Learned estimates of DFT results (not calculations)

With ML-r²SCAN+rVV10, we obtain for cesium zinc manganese sulfide (CsZnMnS₄) (space group #198) a hole mass of 3.20 m_e. Calculations on La₂Mo₄S₇O₆ (space group #156) with ML-r²SCAN+rVV10 yield a hole mass of 3.06 m_e. Calculations on In5AlCl8 (space group F-43m) with ML-r²SCAN+rVV10 yield a hole mass of 4.1 m_e. Calculations on MgCoSn₂V₃(YO₄)₆ (space group #1) with ML-r²SCAN+U yield a hole mass of 9.6 m_e. Calculations on barium holmium chloride (Ba₂HoCl₇) (space group #14) with ML-DFT-r2SCAN yield a hole mass of 7.5 m_e. With ML-r²SCAN+rVV10, we obtain for Cs₈AtH₂F₅ (space group #10) a hole mass of 5.1 m_e. With ML-DFT-r2SCAN, we obtain for calcium thorium nitride (CaThN₂) (space group #5) a hole mass of 1.20 m_e. With ML-r²SCAN+rVV10, we obtain for cesium lanthanum zirconium selenide (Cs₃La₃ZrSe₈) (space group #166) a hole mass of 1.10 m_e. With ML-r²SCAN+rVV10, we obtain for Au₂MoO₄(CO₂) (space group #120) a hole mass of 2.14 m_e. With ML-DFT-r2SCAN, we obtain for PaHfO4Cl (space group C2/m) a hole mass of 1.60 m_e. With ML-r²SCAN+U, we obtain for CH₅ClNO₃PZn (space group #14) a hole mass of 9.7 m_e. With ML-r²SCAN+U, we obtain for sodium manganese chromium oxide (Na₂Mn₂CrO₆) (space group #5) a hole mass of 6.4 m_e. Calculations on potassium strontium thorium telluride (K₂SrThTe₄) (space group #10) with ML-r²SCAN+rVV10 yield a hole mass of 0.95 m_e. With ML-DFT-r2SCAN, we obtain for Ag₅SbS₄ (space group #71) a hole mass of 0.324 m_e. With an ML model of a calculation of effective masses (r²SCAN on HSE06's structure, without spin-orbit coupling), we obtain for HgGa2Se2 (space group Cmc21) a mean hole mass of 0.50 mₑ. With ML-r²SCAN+rVV10, we obtain for InBiBr6 (space group C2) a hole mass of 2.20 m_e.